Task: estimate the ML-DFT (r2SCAN) result for TiSiO4(100) (I-4).
Answer: H adsorption energy (r2SCAN) -0.25 eV